Machine-learning estimates, not calculations

With surrogate r2SCAN+rVV10, we obtain for cubic LaS (100)/orthorhombic RuSb$_{2}$ (110) (remark: this method failed a lab check: work of separation) a work of separation of 1.48 J/m².